Surrogate-model predictions

{"formula": "WC(101̄0) on a NiSi(001) substrate", "xc": "surrogate r²SCAN+rVV10", "work of separation [J m⁻²]": 3.52}
{"formula": "R-3c Zr3O(0001) on Pm-3m NbIr3(111)", "xc": "surrogate r²SCAN+rVV10", "work of separation [J m⁻²]": 5.34}
{"formula": "TiN(100) on an YbSi₂(101̄1) substrate", "xc": "surrogate r²SCAN+rVV10", "work of separation [J m⁻²]": 1.15}
{"formula": "R-3m RbYS2(11-20) on R-3m MgAl2Se4(0001)", "xc": "surrogate r²SCAN+rVV10", "work of separation [J m⁻²]": 0.25}
{"formula": "Cu₂GeSe₃(010) on an YPtSb(110) substrate", "xc": "surrogate r²SCAN+rVV10", "work of separation [J m⁻²]": 1.49}
{"formula": "La₂GeI₂(0001) on a GaAs(111)B substrate", "xc": "surrogate r²SCAN+rVV10", "work of separation [J m⁻²]": 0.2}
{"formula": "Fm-3m NiSi2(110) on Pm-3n Nb3Au(110)", "xc": "surrogate r²SCAN+rVV10", "work of separation [J m⁻²]": 4.47}
{"formula": "Ta₃B₂(100) on a Zn(101̄0) substrate", "xc": "surrogate r²SCAN+rVV10", "work of separation [J m⁻²]": 3.24}
{"formula": "Pnma Ni2Si(100) on Im-3m W(100)", "xc": "surrogate r²SCAN+rVV10", "work of separation [J m⁻²]": 5.6}
{"formula": "Pd₃S(110) on a TaMoN(001) substrate", "xc": "surrogate r²SCAN+rVV10", "work of separation [J m⁻²]": 1.9}
{"formula": "DyH₂(111) on a BaTiF₆(112̄0) substrate", "xc": "surrogate r²SCAN+rVV10", "remark": "this method failed a lab check: work of separation", "work of separation [J m⁻²]": 1.04}
{"formula": "PtCoO₂(0001) on a MnAs(101̄1) substrate", "xc": "surrogate r²SCAN+rVV10", "work of separation [J m⁻²]": 4.22}
{"formula": "TaS₃(102̄) on a CuS(0001) substrate", "xc": "surrogate r²SCAN+rVV10", "work of separation [J m⁻²]": 0.5}
{"formula": "YScO₃(001) on a Bi₂Al₄O₉(100) substrate", "xc": "surrogate r²SCAN+rVV10", "work of separation [J m⁻²]": 0.58}
{"formula": "Pnma FeB(210) on I-42d CuInSe2(110)", "xc": "surrogate r²SCAN+rVV10", "remark": "this method failed a lab check: work of separation", "work of separation [J m⁻²]": 1.16}
{"formula": "Pd(111)/Cu₂O(111) (cuprite type) interface", "xc": "surrogate r²SCAN+rVV10", "remark": "this method failed a lab check: a work of adhesion's change between two substrates", "work of separation [J m⁻²]": 2.2}
{"formula": "YGa₂(0001) on a SiC(110) (F4̄3m) substrate", "xc": "surrogate r²SCAN+rVV10", "remark": "this method failed a lab check: work of separation", "work of separation [J m⁻²]": 2.93}
{"formula": "Pnnm FeAs2(101) on Cmcm BaZnOS(010)", "xc": "surrogate r²SCAN+rVV10", "work of separation [J m⁻²]": 0.69}
{"formula": "FeNi₃(100) on a Mo₅Si₃(100) substrate", "xc": "surrogate r²SCAN+rVV10", "work of separation [J m⁻²]": 5.11}
{"formula": "I4/m Ta4N5(100) on P42/mnm CrO2(100)", "xc": "surrogate r²SCAN+rVV10", "work of separation [J m⁻²]": 2.73}
{"formula": "P63/mmc Ti2GaN(0001) on Pnnm Ti2Se(010)", "xc": "surrogate r²SCAN+rVV10", "work of separation [J m⁻²]": 3.64}
{"formula": "SrMg(111) on a Nb₃B₂(100) substrate", "xc": "surrogate r²SCAN+rVV10", "work of separation [J m⁻²]": 2.48}
{"formula": "Hf₅Al₃N(101̄0) on a TlBr(110) substrate", "xc": "surrogate r²SCAN+rVV10", "remark": "this method failed a lab check: work of separation", "work of separation [J m⁻²]": 0.9}
{"formula": "Pd(100) on a ZnIn₂Te₄(100) substrate", "xc": "surrogate r²SCAN+rVV10", "remark": "this method failed a lab check: work of separation", "work of separation [J m⁻²]": 1.95}